According to ML-DFT-r2SCAN, Ba3Zn4Ga2 [C2/m] has a max. plasma freq. of 3.42 eV.
At the ML-r2SCAN+rVV10 level, a neutral S vacancy in NaSbS2 [C2/c] shows a change in total cell magnetization due to one vacancy of -0.001 Bohr magnetons.